Rough figures, taken from calculations and perturbed at random.

Our approximate r²SCAN estimate of the metastable transition level above valence band (+1/0) for Li on Zn's site next to a vacancy of Se in zinc-blende ZnSe (F-43m) is 1.8 eV.
The entry for molybdenum-vacancy-assisted migration of molybdenum-site gold in molybdenum records the approximate r²SCAN vacancy formation energy as about 2.9 eV.
[approximate HSE06 with spin–orbit coupling] The electron barrier from the first layer into the second for In0.6875Al0.3125Sb/InSb on In0.6875Al0.3125Sb(001) is -0.4 eV.
The approximate HSE functional places the energy relative to the main interface site (in place of Ge, in the interior of Si0.75Ge0.25) for Si₀.₇₅Ge₀.₂₅ on (001) Si with Bi substitution for either Ge or Si at the interface (1.69×10¹⁴ per cm²) (remark: the alloy is an ordered stand-in) at about -0.01 eV.
For a vacancy–hydrogen defect pair (V_O–Hᵢ) in zircon-type hafnium orthosilicate, we find the approximate HSE binding energy (positive if they attract) (between neutral defects) to be about 2.1 eV.
For sample 2 of the contact of amorphous Ti₀.₅₀Ge₀.₅₀ on germanium with Ge replaced by As at plane 3, site 1 (4 Ge neighbours), the segregation energy from the bulk at the approximate r2SCAN (VASP, unrelaxed) level of theory is -0.56 eV.
Next is a nitrogen–sulfur defect pair (N_Si–S_Si) in silicon, where approximate r²SCAN puts the binding energy (positive if they attract) (N_Si(0) + S_Si(+1) → N_Si–S_Si(+1)) at 2.48 eV.
As for a carbon–titanium defect pair (C_O–Ti_Zr) in monoclinic zirconium dioxide, the binding energy (positive if they attract) (C_O(-2) + Ti_Zr(0) → C_O–Ti_Zr(-2)) with approximate PBE0 comes out at about 0.43 eV.
For interstitial antimony diffusion in boron nitride (P6₃/mmc, #194, hexagonal, q=-1) (remark: The lowest form's or the saddle's largest moves, in the smaller cell and then in HSE06, add up to over 0.8 Å, so HSE06's value is less sure), the migration barrier (within the (0 0 1) plane) expected from approximate HSE is about 0.10 eV.
[approximate r2SCAN+rVV10 with HSE06 band edges] The electron barrier for KErS₂(0001) (R3̄m) contacted by Pt₂Ge₃(001) (Pnma) (remark: this method failed a lab check: a barrier's change between two metals on one substrate; 4f levels left out) is 2.8 eV.
At the approximate HSE level, the conduction band offset (In0.5Al0.5As less InP) for the junction between the In₀.₅Al₀.₅As layer and the underlying (001)-oriented InP is 0.29 eV.
With exchange and correlation described by approximate HSE, the binding energy (positive if they attract) (between neutral defects) for a magnesium–hydrogen defect pair (Mg_Al–Hᵢ) in aluminum nitride is about 4.7 eV.
The approximate r2SCAN+rVV10 with HSE06 band edges data give the electron barrier for a molybdenum(110)/copper aluminum oxide (011̄2) stack as about 2.4 eV.
We consider the hydrogen interstitial at the interface between AlAs and the GaAs(001) substrate (1.56×10¹⁴ per cm²) (remark: a nearly equal site gives another shift), for which the approximate HSE segregation energy (from the interior of GaAs) is -0.1 eV.
Entry for substitutional C on the Ge site at the GaAs/Ge(001) interface (1.55×10¹⁴ per cm²): approximate r²SCAN segregation energy (from the interior of Ge) = about -0.36 eV.
Going by approximate HSE, the metastable transition level above valence band (+2/+1) for a fluorine–fluorine defect pair (F_O–F_O) in rutile titania (remark: sensitive to the host's soft mode) should be 3.49 eV.
